These calculated values have been blurred a little, so none is exact.

Within the approximate r2SCAN+rVV10 with HSE06 band edges approximation, the hole barrier from the lower sheet into the upper for a PbO/Bi<sub>2</sub>Te<sub>2</sub>S van der Waals heterostructure (remark: this method failed a lab check: barrier for holes) takes the value about -0.25 eV.
Our approximate DFT-HSE06 estimate of the transition level below conduction band (+1/0) for In on Si's site next to interstitial Cu in diamond cubic Si (Fd-3m) (remark: at or just beyond a band edge in HSE06) is 0.96 eV.
The approximate DFT-HSE06 number for the binding energy (positive if they attract) (between neutral defects) of As on Si's site next to P on Si's site in diamond cubic Si (Fd-3m) is about 0.4 eV.
Based on approximate DFT-r2SCAN, the segregation energy (from the interior of GaAs) for Sn replacing Ga or In at the interface of In<sub>0.25</sub>Ga<sub>0.75</sub>As grown on GaAs(001) (1.56×10¹⁴ cm⁻²) is estimated at about -0.1 eV.
In the approximate r2SCAN+rVV10 with HSE06 band edges description of P-4m2 InGaAs2(100) [zincblende (110)] on I-42m Cu2CdSiTe4(001), the conduction offset (film less substrate) is -0.69 eV.
For the partition energy (inside In0.5Al0.5P less inside In0.5Ga0.5P) of Cu as an interstitial at the interface of In0.5Al0.5P on In0.5Ga0.5P(001) (1.55×10¹⁴ per cm²), approximate DFT-r2SCAN yields about -0.1 eV.
This section concerns the Mg–vacancy pair moving on the Ag sublattice in fcc Ag, whose vacancy formation energy in approximate DFT-r2SCAN is about 0.68 eV.
Note that the approximate HSE06 + SOC electron barrier from the first layer into the second for ZnSe<sub>1−x</sub>Te<sub>x</sub> (x = 0.125)/Al<sub>x</sub>Ga<sub>1−x</sub>As (x = 0.4375) grown on Al<sub>0.875</sub>Ga<sub>0.125</sub>As(110) (remark: this method failed a lab check: barrier for electrons) is 0.24 eV.
[approximate DFT-HSE06] The binding energy (positive if they attract) (between neutral defects) for a complex of a vanadium substitutional on Si and a C self-interstitial in 4H-CSi is about 2.00 eV.
Modelling I4/mmm TiAl3(112) on R3c LiNbO3(11-20) (remark: this method failed a lab check: work of separation) with approximate r2SCAN+rVV10, one finds that the work of separation is about 1.55 J/m².
The approximate DFT-HSE06 number for the segregation energy (from the interior of Si) of Cu as an interstitial at the interface of GaP on Si(001) (1.69×10¹⁴ per cm²) is -0.04 eV.
